A fitted model's guesses for known or invented materials (not calculations).

ML-r²SCAN with HSE06 band edges predicts that interstitial Ag in Be2Ge2N3P [C2] (in the growth that favours it most) (remark: further charges may be stable) has a formation energy ΔEf with the Fermi level at the center of the bandgap of 6.50 eV.